Estimated by a model fitted to DFT

Q: What does estimated r2SCAN+rVV10 give for RbHoO2(0001) (R-3m) grown on BN(0001) (P63/mmc)?
A: The interfacial work of separation is 0.19 J m⁻².

Task: estimate the estimated r2SCAN+rVV10 result for Tc(10-10) (P63/mmc) grown on Sr2NBr(10-14) (R-3m) (remark: this method failed a lab check: work of separation).
Answer: interfacial work of separation 2.02 J m⁻²

Task: estimate the estimated r2SCAN+rVV10 result for La(111) on a NiSi2(110) substrate (remark: this method has passed no lab check, and failed one on pairs that react).
Answer: interfacial work of separation 2.78 J m⁻²

Task: estimate the estimated r2SCAN+rVV10 result for NaHF2(11-20) (R-3m) grown on WSe2(0001) (P63/mmc).
Answer: interfacial work of separation 0.26 J m⁻²

Task: estimate the estimated r2SCAN+rVV10 result for Y3Ge4(001) (Cmcm) grown on Sb(0001) (R-3m).
Answer: interfacial work of separation 0.94 J m⁻²

Task: estimate the estimated r2SCAN+rVV10 result for NbGa3(101) (I4/mmm) grown on Mo5Ge3(110) (I4/mcm).
Answer: interfacial work of separation 3.58 J m⁻²

Q: What does estimated r2SCAN+rVV10 give for Hf(10-10) (P63/mmc) grown on Ir(111) (Fm-3m)?
A: The interfacial work of separation is 5.71 J m⁻².

Task: estimate the estimated r2SCAN+rVV10 result for Sc(0001) on YAlO3(010) (orthorhombic perovskite structure) (remark: this method failed a lab check: a work of adhesion's change between two substrates).
Answer: interfacial work of separation 3.56 J m⁻²

Q: What does estimated r2SCAN+rVV10 give for Pm-3m Ti3InN(110) on P4/nmm Ta2Se(001)?
A: The interfacial work of separation is 2.03 J m⁻².

Task: estimate the estimated r2SCAN+rVV10 result for P63/mmc Ti2InN(0001) on Pnma CsPbBr3(010) (remark: this method failed a lab check: work of separation).
Answer: interfacial work of separation 2.11 J m⁻²

Q: What does estimated r2SCAN+rVV10 give for P63mc MoN(10-11) on P63/mmc V2AlC(0001)?
A: The interfacial work of separation is 4.86 J m⁻².

Q: What does estimated r2SCAN+rVV10 give for LaRh(001) (Cmcm) grown on CdBr2(0001) (P63mc) (remark: this method failed a lab check: work of separation)?
A: The interfacial work of separation is 0.69 J m⁻².